an ML model of a dielectric-dependent hybrid + SOC predicts that the LaSc0.5In0.5O3/LaScO3 heterojunction (substrate: Ca0.5Pb0.5HfO3(001)) (remark: this method failed a lab check) has a barrier height for holes going from LaSc0.5In0.5O3 to LaScO3 of 0.02 eV.